Machine-learning estimates, not calculations

## P21212 Pd7Se4(010) on Pnma BaI2(101)
ML-predicted r2SCAN+rVV10 results
remark: this method failed a lab check: work of separation
work of separation W$_{sep}$: 0.83 J m⁻²

## cubic Ir(111) on a cubic ScAl$_{3}$(111) substrate
ML-predicted r2SCAN+rVV10 results
work of separation W$_{sep}$: 4.95 J m⁻²

## orthorhombic Cr$_{3}$C$_{2}$(001) on a cubic GaAs(110) substrate
ML-predicted r2SCAN+rVV10 results
remark: this method failed a lab check: work of separation
work of separation W$_{sep}$: 2.69 J m⁻²

## F-43m AlAs(110) on Pnma LaRhO3(001)
ML-predicted r2SCAN+rVV10 results
work of separation W$_{sep}$: 2.62 J m⁻²

## cubic Al(110) on a rhombohedral KPrO$_{2}$(0001) substrate
ML-predicted r2SCAN+rVV10 results
remark: this method failed a lab check: work of separation
work of separation W$_{sep}$: 0.38 J m⁻²

## cubic Ca(111) on a hexagonal BaAg$_{5}$(0001) substrate
ML-predicted r2SCAN+rVV10 results
work of separation W$_{sep}$: 1.73 J m⁻²

## F-43m ZnS(110) on Fm-3m KI(100)
ML-predicted r2SCAN+rVV10 results
work of separation W$_{sep}$: 0.24 J m⁻²

## orthorhombic Na$_{2}$PtO$_{2}$(010) on a cubic Mg$_{2}$Ge(110) substrate
ML-predicted r2SCAN+rVV10 results
work of separation W$_{sep}$: 1.21 J m⁻²

## Pnma YScO3(100) on P-4m2 Si3Ge(112) [diamond structure (110)]
ML-predicted r2SCAN+rVV10 results
work of separation W$_{sep}$: 1.9 J m⁻²

## R-3m CuAlO2(11-20) on P63/mmc ScAl3C3(0001)
ML-predicted r2SCAN+rVV10 results
work of separation W$_{sep}$: 1.68 J m⁻²

## monoclinic NbAs$_{2}$(20$\bar{1}$) on a tetragonal LaOF(101) substrate
ML-predicted r2SCAN+rVV10 results
remark: this method failed a lab check: work of separation
work of separation W$_{sep}$: 0.8 J m⁻²

## P3121 GeO2(10-11) on Fm-3m CdO(100)
ML-predicted r2SCAN+rVV10 results
work of separation W$_{sep}$: 2.02 J m⁻²

## hexagonal Ru(0001) on a tetragonal Nb$_{3}$Si$_{2}$(110) substrate
ML-predicted r2SCAN+rVV10 results
work of separation W$_{sep}$: 5 J m⁻²

## tetragonal NbRu(101) on a tetragonal BaWO$_{4}$(101) substrate
ML-predicted r2SCAN+rVV10 results
remark: this method failed a lab check: work of separation
work of separation W$_{sep}$: 1.04 J m⁻²

## hexagonal CuS(0001) on a tetragonal MoB(001) substrate
ML-predicted r2SCAN+rVV10 results
work of separation W$_{sep}$: 2.37 J m⁻²

## Ca(111) on antifluorite-structured Na$_{2}$O(111)
ML-predicted r2SCAN+rVV10 results
remark: this method failed a lab check: a work of adhesion's change between two substrates
work of separation W$_{sep}$: 0.43 J m⁻²

## hexagonal Co(10$\bar{1}$1) on an orthorhombic V$_{2}$C(010) substrate
ML-predicted r2SCAN+rVV10 results
work of separation W$_{sep}$: 4.54 J m⁻²

## Pd(001) on B-terminated aluminium diboride-structured MgB$_{2}$(10$\bar{1}$4)
ML-predicted r2SCAN+rVV10 results
remark: this method has passed no lab check, and failed one on pairs that react
work of separation W$_{sep}$: 3.96 J m⁻²

## hexagonal Cr$_{2}$AlC(10$\bar{1}$0) on a cubic TiC(100) substrate
ML-predicted r2SCAN+rVV10 results
work of separation W$_{sep}$: 1.81 J m⁻²

## cubic Fe$_{3}$O$_{4}$(110) on a tetragonal Sn(100) substrate
ML-predicted r2SCAN+rVV10 results
work of separation W$_{sep}$: 0.94 J m⁻²

## Pm-3m PrCd(111) on I4/mmm Na2HgO2(110)
ML-predicted r2SCAN+rVV10 results
remark: this method failed a lab check: work of separation
work of separation W$_{sep}$: 1.8 J m⁻²

## Fm-3m Xe(111) on P63/mmc MoS2(0001)
ML-predicted r2SCAN+rVV10 results
work of separation W$_{sep}$: 0.15 J m⁻²

## Pm-3m LaZn(100) on Fm-3m ZrN(100)
ML-predicted r2SCAN+rVV10 results
work of separation W$_{sep}$: 2.13 J m⁻²

## cubic VH$_{2}$(110) on a tetragonal SnO(001) substrate
ML-predicted r2SCAN+rVV10 results
remark: this method failed a lab check: work of separation
work of separation W$_{sep}$: 0.74 J m⁻²